Task: estimate the ML-HSE06 result for H_i in strontium germanide Sr2Ge (space group Fm-3m, No. 225) (remark: further charges may be stable).
Answer: (+/0) thermodynamic transition level above the valence band edge 0.58 eV

Q: What does ML-DD-RSH-CAM give for Nb_Ti in Ruddlesden-Popper Ti2Ca3O7 (remark: further charges may be stable)?
A: The (+/0) thermodynamic transition level above the valence band edge is 4.76 eV.

Q: What does ML-HSE06 give for Sr on Rb's site in Rb2Se (space group Fm-3m) (remark: further charges may be stable)?
A: The (+/0) thermodynamic transition level above the valence band edge is 2.71 eV.

Q: What does ML-HSE06 give for V_F in sodium thallium yttrium fluoride Na2TlYF8 (space group C2, No. 5) (remark: further charges may be stable)?
A: The (+/0) thermodynamic transition level above the valence band edge is 4.27 eV.

Task: estimate the ML-r2SCAN with HSE06 band edges result for Pb_Ge in ZnGeAs2 (space group I-42d, No. 122) (remark: further charges may be stable).
Answer: (+/0) thermodynamic transition level above the valence band edge 0.01 eV

Q: What does ML-HSE06 give for Sm on Cd's site in HgCdS2 (space group Pmn21) (remark: further charges may be stable; 4f levels left out)?
A: The (+/0) thermodynamic transition level above the valence band edge is 1.21 eV.

Q: What does ML-r2SCAN give for As on Ac's site in AcAs (space group P63/mmc) (remark: further charges may be stable)?
A: The (+/0) thermodynamic transition level above the valence band edge is 0.22 eV.

Task: estimate the ML-HSE06 result for interstitial Ba in BaCr2O7 (space group C2/c) (remark: further charges may be stable).
Answer: (+/0) thermodynamic transition level above the valence band edge 3.38 eV

Task: estimate the ML-r2SCAN with HSE06 band edges result for Hg_Ag in Hg2AgBS4 (space group I-42m, No. 121) (remark: further charges may be stable).
Answer: (+/0) thermodynamic transition level above the valence band edge 1.42 eV

Q: What does ML-HSE06 give for Br_i in potassium magnesium bromide K2MgBr4 (space group Cmmm, No. 65) (remark: further charges may be stable)?
A: The (+/0) thermodynamic transition level above the valence band edge is 1.80 eV.

Q: What does ML-DD-RSH-CAM give for La_Ba in Al2BaSi2O8 (space group C2/c, No. 15) (remark: further charges may be stable)?
A: The (+/0) thermodynamic transition level above the valence band edge is 7.72 eV.

Task: estimate the ML-r2SCAN with HSE06 band edges result for Ta_i in gallium oxide Ga2O3 (space group C2/m, No. 12) (remark: further charges may be stable).
Answer: (+/0) thermodynamic transition level above the valence band edge 4.01 eV